Machine-learning estimates, not calculations

Compound; Space group; Case; Functional; Binding energy (positive if they attract) (between neutral defects) [eV]
monoclinic hafnium(IV) oxide; P2_1/c; pair made of a Li interstitial defect and a vanadium interstitial defect; ML-predicted HSE06; 1.1